{"formula": "amorphous Co64B28Si8", "xc": "ML-DFT-r2SCAN", "remark": "a learned potential made the glass", "energy of formation [eV/atom]": -0.06}
{"formula": "a-Si0.49W0.36Co0.15", "xc": "ML-DFT-r2SCAN", "remark": "a learned potential made the glass", "energy of formation [eV/atom]": 0.01}
{"formula": "a-Si0.8Mg0.1Al0.1O1.85", "xc": "ML-r2SCAN+rVV10", "remark": "a learned potential made the glass", "energy of formation [eV/atom]": -2.98}
{"formula": "Co0.63Fe0.19B0.18 metallic glass", "xc": "ML-DFT-r2SCAN", "remark": "a learned potential made the glass", "energy of formation [eV/atom]": 0.02}
{"formula": "amorphous Ta26Te45S19Se10", "xc": "ML-r2SCAN+rVV10", "remark": "a learned potential made the glass", "energy of formation [eV/atom]": -0.46}
{"formula": "Ti0.5Cu0.37B0.13 metallic glass", "xc": "ML-DFT-r2SCAN", "remark": "a learned potential made the glass", "energy of formation [eV/atom]": -0.09}
{"formula": "a-Se0.53Te0.43Ti0.04", "xc": "ML-r2SCAN+rVV10", "remark": "a learned potential made the glass", "energy of formation [eV/atom]": 0.03}
{"formula": "amorphous silicon-boron-carbon-hydrogen (17 at.% Si, 8 at.% B, 51 at.% C and 24 at.% H, 2.695 g/cm3)", "xc": "ML-r2SCAN+rVV10", "remark": "a learned potential made the glass", "energy of formation [eV/atom]": 0.29}
{"formula": "amorphous La66Te34 oxide", "xc": "ML-r2SCAN+rVV10", "remark": "a learned potential made the glass", "energy of formation [eV/atom]": -2.79}
{"formula": "a-Zr0.54Si0.46O2", "xc": "ML-r2SCAN+rVV10", "remark": "a learned potential made the glass", "energy of formation [eV/atom]": -3.30}
{"formula": "a-Hf0.73Ti0.12Al0.1Zr0.05O1.95", "xc": "ML-r2SCAN+rVV10", "remark": "a learned potential made the glass", "energy of formation [eV/atom]": -3.63}
{"formula": "a-In0.45Ge0.21Ga0.2Zn0.14O1.53", "xc": "ML-r2SCAN+rVV10", "remark": "a learned potential made the glass", "energy of formation [eV/atom]": -1.80}
{"formula": "amorphous As8Te64S28", "xc": "ML-r2SCAN+rVV10", "remark": "a learned potential made the glass", "energy of formation [eV/atom]": 0.10}
{"formula": "a-Te0.4Al0.36S0.19Si0.05", "xc": "ML-r2SCAN+rVV10", "remark": "a learned potential made the glass", "energy of formation [eV/atom]": -0.55}
{"formula": "a-Al0.59W0.41O2.12", "xc": "ML-r2SCAN+rVV10", "remark": "a learned potential made the glass", "energy of formation [eV/atom]": -2.69}
{"formula": "a-Al0.53Hf0.31Ta0.16O1.81", "xc": "ML-r2SCAN+rVV10", "remark": "a learned potential made the glass", "energy of formation [eV/atom]": -3.35}
{"formula": "a-Nb0.96Ti0.04O2.48", "xc": "ML-r2SCAN+rVV10", "remark": "a learned potential made the glass", "energy of formation [eV/atom]": -2.85}
{"formula": "Hf0.56Al0.44 metallic glass", "xc": "ML-DFT-r2SCAN", "remark": "a learned potential made the glass", "energy of formation [eV/atom]": -0.22}
{"formula": "amorphous hafnium yttrium calcium oxynitride (Y/(Hf+Y+Ca) = 0.18, Ca/(Hf+Y+Ca) = 0.16, N/(N+O) = 0.19)", "xc": "ML-r2SCAN+rVV10", "remark": "a learned potential made the glass", "energy of formation [eV/atom]": -3.29}
{"formula": "amorphous Hf89Mo11 oxide", "xc": "ML-r2SCAN+rVV10", "remark": "a learned potential made the glass", "energy of formation [eV/atom]": -3.53}
{"formula": "amorphous Al68Zr19La13 oxide", "xc": "ML-r2SCAN+rVV10", "remark": "a learned potential made the glass", "energy of formation [eV/atom]": -3.40}
{"formula": "amorphous tungsten hafnium oxynitride (Hf/(W+Hf) = 0.03, N/(N+O) = 0.5)", "xc": "ML-r2SCAN+rVV10", "remark": "a learned potential made the glass", "energy of formation [eV/atom]": -1.40}
{"formula": "amorphous zirconium aluminum oxynitride (Al/(Zr+Al) = 0.1, N/(N+O) = 0.54)", "xc": "ML-r2SCAN+rVV10", "remark": "a learned potential made the glass", "energy of formation [eV/atom]": -2.51}
{"formula": "a-Ga0.44Te0.37Se0.19", "xc": "ML-r2SCAN+rVV10", "remark": "a learned potential made the glass", "energy of formation [eV/atom]": -0.38}